Rough figures, taken from calculations and perturbed at random.

Within the approximate HSE06 (Ansatz, on a learned potential's structure, mesh ang: 24) approximation, the segregation energy per defect for the Σ19(331) GB of Rh with S_i (site 1) + N_Rh (loose site) takes the value -1.06 eV.
Approximate r²SCAN (Ansatz, on a learned potential's structure, mesh ang: 24) segregation energy per defect for a Σ27(115) grain boundary in Ir, second form, with H for its tight atom: about -0.5 eV.
In approximate r²SCAN, the segregation energy per defect associated with a Σ13(510) grain boundary in Cu (second structure) with substitutional C at the tight site is -1.0 eV.
The approximate r²SCAN (VASP, on a learned potential's structure, coarse mesh) value of the segregation energy per defect for a (10-13) grain boundary in Ru with C for its roomy atom is about 1.64 eV.
With the approximate r²SCAN functional, the segregation energy per defect for a Σ17(530) grain boundary in Mo with S at interstitial site 1 and O at interstitial site 3 works out to about -2.37 eV.
With approximate r²SCAN, the segregation energy per defect for a Σ3(112) grain boundary in W with H in hole 1 and P for its roomy atom, in a 3-fold cell is about -0.5 eV.
Checked the approximate r²SCAN segregation energy per defect for the Σ = 11 (113) boundary in iridium with sulfur segregated to the large-volume substitutional site in a supercell 3 times the base cell and got -0.61 eV.
Q: What is the approximate r²SCAN segregation energy per defect for model 2 of the Σ5(310) boundary in copper doped with oxygen at interstitial position 2? A: about -0.59 eV.
Method: approximate r²SCAN; property: segregation energy per defect; structure: the B-decorated Σ11(113) boundary in Rh (interstitial position 1); value: -0.51 eV.
The value we adopt for the approximate r²SCAN segregation energy per defect of the Cu Σ5(310) grain boundary co-doped with one O atom in each of interstitial voids 1 and 2 and one C atom in void 3 is about -1.07 eV.
For a system consisting of a Σ = 7 (123) CSL boundary in molybdenum with both its loose-site atom and its tight-site atom missing, the approximate r²SCAN (Ansatz, relaxing) segregation energy per defect is -3.05 eV.
Note that the approximate r²SCAN (Ansatz, on a learned potential's structure, grain ang: 16, mesh ang: 40, relaxed ang: 10) segregation energy per defect for a Σ3(112) grain boundary in W with Si for its roomy atom is -0.17 eV.
Q: What is the approximate r²SCAN (Ansatz, on a learned potential's structure, mesh ang: 24) segregation energy per defect for a Σ5(210) grain boundary in Ir with substitutional S at the loose site? A: -2.52 eV.
The value we adopt for the approximate LDA (Quantum ESPRESSO, on a learned potential's structure) segregation energy per defect of the Cl-decorated Σ11(113) boundary in Ir (interstitial position 1) is about -1.8 eV.
